ordered Zr0.5Ti0.5Tl (space group R3m)
functional: ML-r2SCAN
lowest unscreened intraband plasma energy over electric-field directions: 2.16 eV

Mg7S2Fe2 (space group Imm2)
functional: ML-r2SCAN
lowest unscreened intraband plasma energy over electric-field directions: 1.35 eV

Mo3CoRe3 (space group Cmcm)
functional: ML-r2SCAN
lowest unscreened intraband plasma energy over electric-field directions: 3.58 eV

Sn3AuPt4Y2 (space group P-4m2)
functional: ML-r2SCAN
lowest unscreened intraband plasma energy over electric-field directions: 3.11 eV

Zn4Pt2In3 (space group C2/m)
functional: ML-r2SCAN
lowest unscreened intraband plasma energy over electric-field directions: 5.09 eV

La2Te4SeS (space group Amm2)
functional: ML-r2SCAN+rVV10
lowest unscreened intraband plasma energy over electric-field directions: 0.35 eV

Y4MgPd3 (space group R-3m)
functional: ML-r2SCAN
lowest unscreened intraband plasma energy over electric-field directions: 3.85 eV

Ta5S2 (space group C2/c)
functional: ML-r2SCAN
lowest unscreened intraband plasma energy over electric-field directions: 2.09 eV

Zn3Bi2Pd16N (space group P21)
functional: ML-r2SCAN
lowest unscreened intraband plasma energy over electric-field directions: 2.08 eV

Cu28In6Zn3Al3 (space group R3m)
functional: ML-r2SCAN
lowest unscreened intraband plasma energy over electric-field directions: 5.56 eV

FeMn5B2 (space group Immm)
functional: ML-r2SCAN
lowest unscreened intraband plasma energy over electric-field directions: 2.11 eV

ThFeCu (space group P-62m)
functional: ML-r2SCAN
lowest unscreened intraband plasma energy over electric-field directions: 2.44 eV

Mo3Ta2Si (space group R-3m)
functional: ML-r2SCAN
lowest unscreened intraband plasma energy over electric-field directions: 3.50 eV

Sn5Ni5Ti4Y (space group R3m)
functional: ML-r2SCAN
lowest unscreened intraband plasma energy over electric-field directions: 1.07 eV

ScTiAg4 (space group P4/mmm)
functional: ML-r2SCAN
lowest unscreened intraband plasma energy over electric-field directions: 1.92 eV

Pd6SnAs (space group P4/mmm)
functional: ML-r2SCAN
lowest unscreened intraband plasma energy over electric-field directions: 3.24 eV

Rh2Al5YCs3 (space group Im-3m)
functional: ML-r2SCAN
lowest unscreened intraband plasma energy over electric-field directions: 1.95 eV

Co3Sr2 (space group Cmce)
functional: ML-r2SCAN
lowest unscreened intraband plasma energy over electric-field directions: 1.13 eV

NiPd2CeAs2 (space group I4/mmm)
functional: ML-r2SCAN
lowest unscreened intraband plasma energy over electric-field directions: 2.66 eV

Hg5OTe4 (space group I4/m)
functional: ML-r2SCAN
lowest unscreened intraband plasma energy over electric-field directions: 1.82 eV

CaLa5Al8Cu6Au6 (space group Pmmm)
functional: ML-r2SCAN
lowest unscreened intraband plasma energy over electric-field directions: 2.90 eV

U8Nb (space group P6/mmm)
functional: ML-r2SCAN
lowest unscreened intraband plasma energy over electric-field directions: 3.27 eV

Mo4VTi5 (space group P4/mmm)
functional: ML-r2SCAN
lowest unscreened intraband plasma energy over electric-field directions: 3.23 eV

Al5Y2Mg4 (space group P2/m)
functional: ML-r2SCAN
lowest unscreened intraband plasma energy over electric-field directions: 3.57 eV